NbClBr3 (space group #71) by ML-HSE06 hybrid DFT => predicted band-gap energy (incl. SOC) 1.95 eV